Approximate values from a learned model for real and hypothetical materials (not calculations):

ML-r²SCAN run on GeSn15C16 (I-43m), temperature: 300 finished: lattice contribution to the thermal conductivity at room temperature (directional average, single isotope per element, r2SCAN + BTE) = 77 W m-1 K-1
ML-r²SCAN+rVV10 run on RbCdI3·H2O (Cc, monoclinic) finished: valence-band hole effective mass = 1.9 m_0
ML-r²SCAN with HSE06's shift run on amorphous Sb31Ge20Te49 (remark: a learned potential made the glass; this method failed a lab check) finished: predicted optical gap E_opt from Tauc extrapolation = 0.5 eV
ML-r²SCAN with HSE06 band edges run on InGaP2(110)–MoAl5 interface (remark: this method failed a lab check) finished: electron barrier height = 0.7 eV